However they are worded, all statements below give machine-learned estimates of the named method's results, not calculations or measurements. Some random noise has been added.

The binding energy (cost of moving the two defects far apart, all species neutral) obtained with surrogate HSE06 for the nearest-neighbour pair of an extra Li atom between lattice sites and the Cd monovacancy in CdTe (F-43m) is 2.35 eV.
Note on an interface holding 13.2 O atoms per square nanometre between Au(001) and rutile-type GeO2(100) (remark: not checked against measurements): interfacial work of separation (both surfaces relaxed, impurity retained by the one that binds it more strongly) with surrogate r2SCAN is 0.06 J/m2.
The value we adopt for the surrogate r2SCAN relaxed work of adhesion of Cu(111) on TaN-ended ε-TaN-type TaN(11-21) with an amount of P equivalent to 1/4 ML where the two meet (remark: not checked against measurements) is 2.11 J/m2.
For the neutral binding energy (referenced to the two isolated neutral defects, positive if pairing is favoured) for a vacant O site in polar orthorhombic HfO2 after capturing the C interstitial, the surrogate HSE06 value is 4.4 eV.
